Calculated results with some random noise added

wurtzite AlN (#186), Hf_Al-C_N / approximate HSE / E_CBM - E(−/0): 0.2 eV